Properties predicted by machine learning for real and hypothetical materials (not calculations):

Formula & Symmetry & Method & Unscreened free-electron (Drude) plasma energy [eV] \\
\hline
FeCo8Ni4Ge3 & P4/mmm & ML-r2SCAN meta-GGA & 4.74 \\